Estimates, from a fitted model

# ML-estimated out-of-plane lattice constant [ångströms]; ML-estimated ΔH_f [eV/atom]
CrAsN0.02P0.98 (space group P4/nmm) | 5.51, -0.32
Ca4Mn2.94Mg0.06Sb3CO15 (space group P63) | 7.41, -2.38
GdCdAgP2 (space group P-3m1) | 7.50, -0.74
Y0.2Nb0.8Fe2 (space group P63/mmc) | 8.79, -0.13
La15Si8Ge25 (space group R-3c) | 13.56, -0.71
La2SrAl2O7 (space group I4/mmm) | 16.21, -3.62
GaMo4O8 (space group R3m) | 15.66, -1.98
Yb2Si2Se7 (space group P41212) | 10.28, -1.20
Si8Zr3Hg3S18 (space group P-6) | 8.85, -0.96
Ti2MgRu (space group P4/mmm) | 8.08, -0.32
Sm2Si3.9Al0.5O2.1N3.5 (space group P-421m) | 7.42, -1.97
BaMoSnP3O12 (space group R-3) | 20.99, -2.49
Cr3NiS6 (space group R-3) | 15.11, -0.82
HfTiO (space group P4/nmm) | 6.74, -1.98
Li0.2CdP1.9As0.1 (space group I4122) | 8.44, -0.23
ErGa3B4O12 (space group R32) | 7.89, -2.71
Yb2TeO2 (space group P-3m1) | 8.13, -2.92
Ti7Ge3 (space group R3) | 5.64, -0.60
GdPd3.5Cu1.5 (space group P6/mmm) | 5.58, -0.54
Nb3CuS6 (space group P6322) | 13.61, -1.14
Cu0.15Bi2Se2.97S0.03 (space group R-3m) | 36.62, -0.32
CeGdS2O (space group P4/nmm) | 11.72, -2.92
EuLiSe2 (space group R-3m) | 14.71, -1.80
Au1.02Pd1.016Yb0.0786Sn1.8854 (space group P63/mmc) | 10.78, -0.40
Mn2Ce3N6 (space group P63/m) | 7.56, -1.35
NdCu2Sb2 (space group P4/nmm) | 9.27, -0.60
Ba4Ta2S9 (space group P-3c1) | 16.27, -1.84
EuAu2 (space group P6/mmm) | 5.25, -0.76
K2V2ZnO7 (space group P-421m) | 5.63, -2.34
CaZn1.88Mg0.12As2 (space group P-3m1) | 7.49, -0.75
CaBSe5P (space group P3121) | 9.26, -0.69
TbMg2Pt9 (space group P63/mmc) | 11.12, -0.67